crystal & method & remark & formation energy [eV/atom] \\
\hline
amorphous TiHfSnLa alloy (atomic ratio Ti:Hf:Sn:La = 40:32:15:13) & ML-r²SCAN & a learned potential made the glass & -0.03 \\